Q: What does ML-r²SCAN+rVV10 give for SnSiO<sub>3</sub> (R-3)?
A: The effective hole mass is 0.6 m₀.